(001)-oriented Ga$_{4}$VZr$_{3}$ surface (I4/m) by ML-r²SCAN -> r²SCAN ΔE$_{ads}$(N) -1.89 eV
(10$\bar{1}$4)-oriented HfYN$_{2}$ surface (R$\bar{3}$m) by ML-RPBE -> ΔE_OH* (RPBE) -1.50 eV
(010)-oriented Zn$_{2}$SbN$_{3}$ surface (Cmc2$_{1}$) by ML-RPBE -> ΔE_COOH* (RPBE) -0.60 eV
Pd3InBe2 (P4/mmm), (001) surface by an ML model of the study of adsorption in HSE06+D4 (starting from r2SCAN's structures) -> ΔE$_{ads}$(OH) at the HSE06-D4 level -0.42 eV
Sr2Pt4Al3Si (P-4m2), (116) surface by an ML model of the study of adsorption in HSE06+D4 (starting from r2SCAN's structures) -> ΔE$_{ads}$(CO) at the HSE06-D4 level -1.33 eV
(110)-oriented PtPdIrRu surface (P4mm) by ML-RPBE -> H adsorption energy (RPBE) -0.45 eV
MgGeO3 (R-3), (11-20) surface by ML-r²SCAN -> r²SCAN ΔE$_{ads}$(H) 0.08 eV
Y10Si3Se7 (C2/m), (001) surface by ML-RPBE -> S adsorption energy (RPBE) -2.04 eV
(111)-oriented Cu$_{7}$Pt$_{12}$Pd$_{12}$Ru surface (P4/mmm) by ML-BEEF-vdW, on RPBE's structures -> E$_{ads}$(N) from BEEF-vdW -0.29 eV
Tb2La3 (Cmcm), (010) surface by ML-r²SCAN -> *OH adsorption energy ΔE from r2SCAN -2.51 eV
(3$\bar{1}$$\bar{2}$1)-oriented Sn$_{8}$W$_{3}$ surface (R$\bar{3}$) by ML-RPBE -> ΔE_CH$_{3}$* (RPBE) 0.56 eV
ZrFe4Ge2 (Pnnm), (010) surface by ML-RPBE -> H adsorption energy (RPBE) -0.44 eV
(101)-oriented FeHf surface (P4/mmm) by ML-RPBE -> H adsorption energy (RPBE) -0.87 eV
CaCr6Sn (I4/mmm), (103) surface by ML-RPBE -> ΔE_CO* (RPBE) -1.89 eV
(100)-oriented PtCe$_{4}$O$_{9}$ surface (P2$_{1}$3) by ML-RPBE -> ΔE_OH* (RPBE) 0.76 eV
(210)-oriented ZnMg$_{2}$Rh$_{2}$ surface (P4/mbm) by ML-r²SCAN -> *NH$_{3}$ adsorption energy ΔE from r2SCAN -0.95 eV
(110)-oriented NiLa$_{5}$S$_{4}$ surface (I4/m) by ML-RPBE -> H adsorption energy (RPBE) -0.58 eV
Er2PdH6 (I4/mmm), (211) surface by ML-RPBE -> N adsorption energy (RPBE) 0.17 eV
(10$\bar{1}$4)-oriented TaHfC$_{2}$ surface (R$\bar{3}$m) by an ML model of the study of adsorption in HSE06+D4 (starting from r2SCAN's structures) -> S adsorption energy (HSE06+D4) -1.06 eV
(001)-oriented Ga$_{4}$Pt$_{5}$Pd$_{4}$ surface (I4/m) by ML-r²SCAN -> r²SCAN ΔE$_{ads}$(F) -0.26 eV
(11$\bar{2}$0)-oriented Ga$_{2}$Hf surface (P6$_{3}$/mmc) by ML-RPBE -> Cl adsorption energy (RPBE) -1.80 eV
TiPt6Al (P4/mmm), (001) surface by an ML model of the study of adsorption in HSE06+D4 (starting from r2SCAN+rVV10's structures) -> ΔE$_{ads}$(CO) at the HSE06-D4 level -1.89 eV
(013)-oriented Ni$_{2}$CoV surface (Amm2) by ML-RPBE -> O adsorption energy (RPBE) -1.11 eV
(101)-oriented Bi$_{4}$Pb$_{5}$ surface (C2/m) by ML-r²SCAN -> *H$_{2}$O adsorption energy ΔE from r2SCAN -0.23 eV